Estimated by a model fitted to DFT

{"compound": "α-aluminium oxide", "system": "B_Al-Ga_Al complex", "method": "ML-hybrid DFT (HSE06)", "remark": "shallow levels aren't counted", "transition level ε(1+/0) measured down from the CBM [eV]": 7.25}
{"compound": "wurtzite aluminium nitride", "system": "Li_Al-Te_N complex", "method": "ML-hybrid DFT (HSE06)", "remark": "shallow levels aren't counted", "transition level ε(0/1-) measured down from the CBM [eV]": 3.3}
{"compound": "m-hafnium dioxide", "system": "La_Hf-Re_Hf complex", "method": "ML-hybrid DFT (HSE06)", "E_b for La_Hf^{1-} + Re_Hf^{3+} → (La_Hf–Re_Hf)^{2+} (positive = bound) [eV]": 0.89}
{"compound": "germanium", "space_group": "Fd-3m, #227", "system": "interstitial Ta (Ta_i) diffusion, diamond-cubic, charge state +2", "method": "ML-hybrid DFT (HSE06)", "migration barrier [eV]": 1.9}
{"compound": "antiferrodistortive strontium titanium oxide", "system": "C_i-N_i complex", "method": "ML-estimated hybrid DFT (HSE06)", "E_b for C_i^{4+} + N_i^{3+} → (C_i–N_i)^{7+} (positive = bound) [eV]": -0.09}
{"compound": "zinc-blende GaAs", "space_group": "F-43m", "system": "Li on Ga's site next to Si on Ga's site", "method": "ML-predicted hybrid DFT (HSE06)", "E_b for Li_Ga^{2-} + Si_Ga^{1+} → (Li_Ga–Si_Ga)^{1-} (positive = bound) [eV]": 0.63}
{"compound": "baddeleyite (zirconium oxide)", "system": "Zn_Zr-V_Zr complex", "method": "estimated hybrid DFT (HSE06)", "remark": "shallow levels aren't counted", "transition level ε(0/1-) measured from the VBM [eV]": 1.35}
{"compound": "In2O3", "space_group": "Ia-3", "system": "P migration by the interstitial mechanism, bixbyite, charge -1", "method": "estimated DFT (r2SCAN)", "migration barrier [eV]": 1.59}
{"compound": "elemental silicon", "space_group": "Fd-3m, #227", "system": "interstitial Co (Co_i) diffusion, diamond-cubic, charge state -1", "method": "surrogate DFT (r2SCAN)", "migration barrier [eV]": 0.34}
{"compound": "Si2N2O", "space_group": "Cmc21", "system": "Co migration by the interstitial mechanism, orthorhombic, charge +2", "method": "estimated DFT (r2SCAN)", "migration barrier [eV]": 0.44}
{"compound": "scandium(III) oxide", "space_group": "Ia-3, #206", "system": "interstitial Ta (Ta_i) diffusion, bixbyite, charge state +5", "method": "ML-DFT (r2SCAN)", "migration barrier [eV]": 2.33}
{"compound": "indium gallium zinc oxide", "space_group": "P2/m, #10", "system": "Ag_Ga-V_Ga complex, alloy with ordered site occupancy", "method": "ML-hybrid DFT (HSE06)", "E_b for neutral defects (positive = bound) [eV]": 1.49}
{"compound": "zinc-blende GaSb", "space_group": "F-43m", "system": "Nb on Ga's site next to Zn on Ga's site", "method": "surrogate hybrid DFT (HSE06)", "remark": "shallow levels aren't counted", "transition level ε(0/1-) measured down from the CBM [eV]": 0.71}
{"compound": "α-quartz germanium oxide", "system": "Ga_Ge-Y_Ge complex", "method": "surrogate hybrid DFT (HSE06)", "remark": "shallow levels aren't counted", "transition level ε(0/1-) measured from the VBM [eV]": 1.91}
{"compound": "zinc(II) sulfide", "space_group": "F-43m, #216", "system": "interstitial Li (Li_i) diffusion, zinc-blende, charge state +1", "method": "ML-predicted hybrid DFT (HSE06)", "migration barrier [eV]": 0.57}
{"compound": "2H-WSe2", "space_group": "P63/mmc", "system": "Al on W's site next to Nb on W's site", "method": "estimated hybrid DFT (HSE06)", "remark": "shallow levels aren't counted", "transition level ε(2-/3-) measured from the VBM [eV]": 0.99}
{"compound": "zinc-blende indium(III) phosphide", "space_group": "F-43m, #216", "system": "Mo_In-Fe_i complex", "method": "surrogate hybrid DFT (HSE06)", "E_b for Mo_In^{1+} + Fe_i^{0} → (Mo_In–Fe_i)^{1+} (positive = bound) [eV]": 0.46}
{"compound": "alpha-quartz silicon dioxide", "system": "complex of a Na interstitial and a vanadium interstitial", "method": "surrogate hybrid DFT (HSE06)", "E_b for Fermi level at the conduction band minimum (positive = bound) [eV]": 0.23}
{"compound": "wurtzite zinc(II) oxide", "space_group": "P63mc, #186", "system": "Ga_O-Mg_Zn complex", "method": "ML-hybrid DFT (HSE06)", "E_b for Fermi level in the middle of the gap (positive = bound) [eV]": -0.05}
{"compound": "boron monoarsenide", "space_group": "F-43m, #216", "system": "vacancy-assisted diffusion of substitutional Sb on B sites, zinc-blende, charge state -1", "method": "ML-predicted DFT (r2SCAN)", "migration barrier [eV]": 3.92}
{"compound": "C", "space_group": "Fd-3m", "system": "Bi on C's site next to a vacancy of C", "method": "ML-estimated hybrid DFT (HSE06)", "remark": "shallow levels aren't counted", "transition level ε(1+/0) measured from the VBM [eV]": 1.08}
{"compound": "Cu2O", "space_group": "Pn-3m", "system": "Cl on O's site next to N on O's site", "method": "ML-hybrid DFT (HSE06)", "E_b for Cl_O^{1-} + N_O^{1-} → (Cl_O–N_O)^{2-} (positive = bound) [eV]": -0.34}
{"compound": "α-gallium(III) nitride", "system": "Mn_Ga-Zn_Ga complex", "method": "ML-predicted hybrid DFT (HSE06)", "E_b for Mn_Ga^{1-} + Zn_Ga^{1-} → (Mn_Ga–Zn_Ga)^{2-} (positive = bound) [eV]": -0.48}
{"compound": "4H-SiC", "space_group": "P63mc", "system": "Sc on Si's site next to interstitial vanadium (V, which isn't a vacancy)", "method": "ML-estimated hybrid DFT (HSE06)", "remark": "shallow levels aren't counted", "transition level ε(0/1-) measured from the VBM [eV]": 2.73}